Sr2La3Ga6Ge2Pd3 [P1]; ML-DFT-r2SCAN; cell volume per atom 23.1 Å³ per atom
Cs3 Se5 V1 Zn1 [C2/m]; ML-r²SCAN+rVV10 shifted to the HSE06 gap; estimated energy difference ΔE (absorption onset minus band gap) 0.086 eV
Lu4 O9 Sr3 [R3]; ML-DFT-r2SCAN; vibrational free energy F_vib at T = 100 K 48.3 meV per atom
Mo3 N1 O3 [C2/m]; ML-DFT-r2SCAN; minimum plasma frequency 0.89 eV
amorphous La0.43Sr0.29Ti0.16Si0.12O1.5; ML-r²SCAN with HSE06's shift (remark: a learned potential made the glass; this method failed a lab check); n at 633 nm 1.947
ordered Ba1.5Sr1.5Lu4O9 [R3]; ML-DFT-r2SCAN; maximum piezoelectric energy-harvesting figure of merit (FOM) 0.39 GPa
ordered AlSb0.5P0.5 [P-4m2]; ML-r²SCAN+rVV10 and r²SCAN; electron Fröhlich coupling constant 0.162
C5 Co3 Sb7 Y18 [Cmmm]; ML-DFT-r2SCAN; electron spin polarisation at ε_F 2 %